Machine-learning estimates.

When Sr3GaO2 (space group P21/m) is calculated with ML-HSE06, the estimated bandgap is 0.00 eV.